Learned estimates of DFT results for real and hypothetical materials (not first-principles results)

formula	symmetry	method	largest longitudinal e [C/m²]
TaAg3S4	#215	ML-r²SCAN+rVV10 and r²SCAN	0.05
SrLaSiSnO6	#1	ML-r²SCAN+U and HSE06	1.05
ordered Ba0.5Ca0.5CO3	#150	ML-r²SCAN	0.01
Ni9U2Cl4O5F16	#6	ML-r²SCAN+U and HSE06	0.21
Ti4ZnO8	#8	ML-r²SCAN+U and HSE06	1.10
Ga4SrS7	#7	ML-r²SCAN+rVV10 and r²SCAN	0.42
CuTi2MgO6	#38	ML-r²SCAN	1.03
InSbSe3S	#1	ML-r²SCAN+rVV10 and r²SCAN	0.28
In2TeSeS	Cc	ML-r²SCAN+rVV10 and r²SCAN	0.32
WMo3Se4S4	P3m1	ML-r²SCAN+rVV10 and r²SCAN	0.02
Bi10V5As2P3O40	#119	ML-r²SCAN	1.20
AlTeIn	#216	ML-r²SCAN	0.17
CaBa3GeN4	#198	ML-r²SCAN	0.73
Ca2SiSe2S2	Ama2	ML-r²SCAN+rVV10 and r²SCAN	0.71
ZnGa3AsS4	P1	ML-r²SCAN+rVV10 and r²SCAN	0.17
Ta2BaAs4	#9	ML-r²SCAN	0.65